Please note that all values here are machine-learned estimates of the indicated method's results, not actual calculations or measurements. Some random noise has been added.

At the ML-predicted HSE06 level, the pair binding energy (neutral charge states, negative if unbound) for Mo occupying one Sr site next to a vacancy on the Ti sublattice in SrTiO3 is 5.6 eV.
Turning to Sb at a site normally held by O with Cl at a site normally held by O as its nearest neighbour in Cu2O (Pn-3m) (remark: all defects neutral), the ML-predicted HSE06 defect-defect binding energy amounts to 1.5 eV.
Checked the ML-predicted HSE06 defect binding energy (pair and separate parts all uncharged, positive means bound) for one Cu atom in an interstitial position adjacent to P substituting for Cd in zinc-blende CdTe and got 1.3 eV.
Density functional theory with ML-predicted HSE06 puts the neutral-state binding energy for substitutional Mg on the Hf site as a nearest neighbour of one Ni atom in place of a host Hf atom in HfO2 (P21/c) at about 0.50 eV.
[ML-predicted HSE06] The association energy (energy released on pairing, with all species neutral) for a defect pair in monolayer MoSe2 with Sn at a site normally held by Mo next to the Al adatom is 2.5 eV.
If ML-predicted HSE06 is used for Ag at an interstitial site and the F interstitial in adjacent positions in the HfZrO4 (Pc) lattice, the resulting defect binding energy (pair and separate parts all uncharged, positive means bound) is about 4.0 eV.
The short answer is that the ML-predicted HSE06 pair binding energy for B on a host lattice site as a nearest neighbour of one Be atom in place of a host C atom in diamond (remark: all defects neutral) is 1.3 eV.
Result for the 1NN complex of interstitial Ta with Pt substituting for In in In2O3, ML-predicted HSE06 level, binding energy (energy released when two neutral defects form a neutral pair): 3.53 eV.
Evaluating the pairing energy (isolated neutral defects minus neutral pair, positive if bound) for bulk 2H-MoS2 with W occupying one Mo site sitting right next to the N-on-S substitution with ML-predicted HSE06 gives 0.5 eV.
What does ML-predicted HSE06 give for the pair binding energy (energy of the isolated neutral defects minus that of the neutral pair) of substitutional Te on the O site immediately neighbouring the Zn interstitial in Cu2O (Pn-3m)? 0.4 eV.
For reference, the ML-predicted HSE06 neutral-state binding energy for the first-neighbour pair formed by a single H atom replacing O and Te on the O sublattice in SiO2 (P3221) is 0.2 eV.
The ML-predicted HSE06 functional places the binding energy (cost of moving the two defects far apart, all species neutral) for one P atom in place of a host S atom immediately neighbouring a vacant W site in monolayer WS2 at about 1.2 eV.
The ML-predicted HSE06 number for the pair binding energy (neutral charge states, negative if unbound) of a single Ga vacancy immediately neighbouring the Ta_In substitutional defect in InGaAs2 (P-4m2) is about 1.5 eV.
Based on ML-predicted HSE06, the defect-defect binding energy for HfO2 (Pca21) containing the Al_i defect and a single Pd interstitial as nearest neighbours (remark: all defects neutral) is estimated at about 1.6 eV.
For the association energy (energy released on pairing, with all species neutral) for a complex of a single Au interstitial and an interstitial Cl atom at nearest-neighbour separation in GaP, the ML-predicted HSE06 value is 1.20 eV.
Note on the first-neighbour pair formed by Si occupying one O site and Li on the Sn sublattice in SnO (P4/nmm) (remark: all defects neutral): binding energy with ML-predicted HSE06 is 1.41 eV.
Within ML-predicted HSE06, the binding energy (separated minus paired, all defects neutral) for interstitial Cl and an interstitial Pt atom in adjacent positions in the zinc-blende ZnS lattice comes to 3.00 eV.
